{"formula": "LaPb3/GaN(0001)", "xc": "ML-r²SCAN with HSE06 band edges", "remark": "this method failed a lab check", "n-type barrier height [eV]": 0.98}
{"formula": "Sc15Hf7Ga13C28", "sg": "R3", "case": "(0001) surface", "xc": "ML-RPBE", "ΔE_C (RPBE) [eV]": 3.39}
{"formula": "Ba3Ga2Al4", "sg": "C2/m", "xc": "ML-r2SCAN", "predicted bandgap energy [eV]": 0.00}
{"formula": "LiZn2AgBr6 (lithium zinc silver bromide)", "sg": "P21/m", "xc": "ML-r²SCAN+rVV10", "predicted bandgap energy [eV]": 3.06}
{"formula": "melt-quenched amorphous Mg0.43Sr0.38Ti0.19O1.19", "xc": "ML-r2SCAN", "remark": "a learned potential made the glass", "predicted bandgap energy with band tails included [eV]": 3.45}
{"formula": "BaTmAgSe3 (barium thulium silver selenide)", "sg": "P21/m", "xc": "ML-r2SCAN", "remark": "4f levels left out", "predicted bandgap energy [eV]": 1.27}
{"formula": "melt-quenched amorphous As0.52Te0.48", "xc": "ML-r²SCAN+rVV10", "remark": "a learned potential made the glass", "elastic modulus (E) [GPa]": 20.3}
{"formula": "Ru(0001)/fluorite-structured CeO2(110)", "xc": "ML-r²SCAN+rVV10 with HSE06 band edges", "n-type barrier height [eV]": 0.83}
{"formula": "melt-quenched amorphous La0.36W0.29Ba0.24Si0.11O1.87", "xc": "ML-r²SCAN with HSE06's shift", "remark": "a learned potential made the glass; this method failed a lab check", "predicted Tauc optical gap [eV]": 4.69}
{"formula": "InAlH4S2BrCl5", "sg": "P1", "xc": "ML-r²SCAN+rVV10", "ΔEf [eV atom⁻¹]": -0.97}
{"formula": "InP–Al0.0625Ga0.9375As0.0625Sb0.9375 heterointerface, pseudomorphic on GaAs(110)", "xc": "ML-HSE06 + spin-orbit coupling", "remark": "this method failed a lab check", "valence band discontinuity ΔEv (positive if higher in InP) [eV]": -1.28}
{"formula": "Au(001)/monazite-structured LaPO4(010)", "xc": "ML-r²SCAN+rVV10 with HSE06 band edges", "n-type barrier height [eV]": 4.28}